AuCu2Ge2 (space group I4_1/amd) | ML-r²SCAN | smallest eigenvalue of the unscreened plasma frequency tensor 5.36 eV
PdBaSb2 (space group Cmcm) | ML-r2SCAN+rVV10 | smallest eigenvalue of the unscreened plasma frequency tensor 2.23 eV
Ga3InCa3 (space group C2/m) | ML-r²SCAN | smallest eigenvalue of the unscreened plasma frequency tensor 2.11 eV
Au3InSr2 (space group Cm) | ML-r²SCAN | smallest eigenvalue of the unscreened plasma frequency tensor 3.10 eV
Ba2BIr (space group P2_1/m) | ML-r²SCAN | smallest eigenvalue of the unscreened plasma frequency tensor 1.62 eV
Ca2AlAu4Si3 (space group P-4m2) | ML-r²SCAN | smallest eigenvalue of the unscreened plasma frequency tensor 5.32 eV
Pd3IrFeMn3 (space group P4/mmm) | ML-r²SCAN | smallest eigenvalue of the unscreened plasma frequency tensor 2.74 eV
NiIrRuTa (space group Pmmm) | ML-r²SCAN | smallest eigenvalue of the unscreened plasma frequency tensor 4.59 eV
La5CoAg4 (space group P4/mmm) | ML-r²SCAN | smallest eigenvalue of the unscreened plasma frequency tensor 2.78 eV
GaAl4Sc2P3 (space group P-4m2) | ML-r²SCAN | smallest eigenvalue of the unscreened plasma frequency tensor 2.13 eV
MoNi3CoTi8Zr (space group P-3m1) | ML-r²SCAN | smallest eigenvalue of the unscreened plasma frequency tensor 2.20 eV
PtPd3 (space group Cmcm) | ML-r²SCAN | smallest eigenvalue of the unscreened plasma frequency tensor 5.47 eV